Tl$_2$CoSe$_2$ in Ibam, no. 72
functional: ML-r²SCAN+rVV10
C66: 9.9 GPa

Zr2Pd3In in P4/mmm
functional: ML-DFT-r2SCAN
Poisson's ratio: 0.406

MnAu$_4$In in F$\bar{4}$3m, no. 216
functional: ML-DFT-r2SCAN
optical dielectric constant (imaginary part, 633 nm): 18.6

α-FeSi$_2$/BAs(110) stack
functional: ML-r²SCAN with HSE06 band edges
remark: this method failed a lab check
hole injection barrier: 0.37 eV

Y$_2$Mn$_{11}$V$_2$Ru$_{10}$ in P$\bar{4}$3n, no. 218
functional: ML-DFT-r2SCAN
spin polarization of the current: 6 %

ZnPt$_2$O$_6$ in P$\bar{3}$1m, no. 162
functional: ML-DFT-r2SCAN
α$_s$ (opaque sample): 71.6 %

amorphous In$_{0.86}$Sn$_{0.14}$O$_x$
functional: ML-r²SCAN with HSE06's shift
remark: a learned potential made the glass; this method failed a lab check
refractive index at 633 nm: 2.146

KHoS2 in R-3m
functional: ML-r²SCAN+rVV10
density of states effective mass of holes: 1.66 mₑ

CTcO3 in Pnma, at 300 K
functional: ML-DFT-r2SCAN
lattice heat diffusivity: 4.9 mm²/s

Sr$_3$YZrPbF$_{15}$ in I$\bar{4}$, no. 82
functional: ML-DFT-r2SCAN
hole–LO-phonon Fröhlich coupling α$_h$: 15.6

Fm-3m AgCl(110) on P-31m BaSb2O6(11-20)
functional: ML-r²SCAN+rVV10
smallest cross-interface atomic separation: 2.16 Å

Sr4In3Te3P2Au4 in P21/m
functional: ML-r²SCAN+rVV10
interband contribution to ε$_2$ at 3 eV: 11.3

NaBa$_3$NbS$_6$ in R$\bar{3}$c, no. 167
functional: ML-r²SCAN+rVV10 shifted to the HSE06 gap
ideal solar cell efficiency for a 0.5 μm thick absorber with direct absorption only: 24.9 %

TlHRuO$_2$ in Pnna, no. 52, Pb substituting for Tl (PbTl)
functional: ML-r²SCAN with HSE06 band edges
remark: further charges may be stable
E$_c$ − ε(0/-): 0.26 eV

In0.375Ga0.625P/GaAs on AlAs0.5P0.5(001)
functional: ML-HSE06 + SOC
predicted energy gap of GaAs: 1.38 eV

Ca$_2$Mg$_4$Sc$_2$Fe in Amm2, no. 38
functional: ML-DFT-r2SCAN
interband contribution to ε$_2$ at 0.5 eV: 87

Sr$_{20}$Al$_3$Zn$_2$In$_2$Pt$_3$ in F$\bar{4}$3m, no. 216
functional: ML-DFT-r2SCAN
longitudinal sound velocity: 3.14 km s⁻¹

Sc$_2$RuGa in P4/mmm, no. 123
functional: ML-DFT-r2SCAN
R at λ = 450 nm: 47.7 %

Lu$_{14}$Nb$_2$NiO$_{27}$ in P2$_1$, no. 4, temperature: 300 K
functional: ML-r²SCAN+U
frequency below which phonons contribute 90% of κ$_L$: 120 1/cm

LZC in P$\bar{3}$1m, no. 162
functional: ML-r²SCAN+rVV10 shifted to the HSE06 gap
direct absorption edge (α = 1 μm⁻¹): 4.94 eV

ScPSe4 in P-1
functional: ML-r²SCAN+rVV10 shifted to the HSE06 gap
refractive index at 589 nm: 3.01

Ba(VF$_6$)F in P$\bar{6}$, no. 174
functional: ML-r²SCAN shifted to the HSE06 gap + SOC
direct absorption edge (α = 1 μm⁻¹): 4.17 eV

Sc$_2$FeTi$_3$ in I$\bar{4}$, no. 82
functional: ML-DFT-r2SCAN
absorption cross section per unit volume of a small sphere in water from 400 to 700 nm: 13.5 μm²/μm³

YRhZn in Pnma, neutral Y vacancy, Y-rich
functional: ML-DFT-r2SCAN
formation energy of the unrelaxed defect: 3.83 eV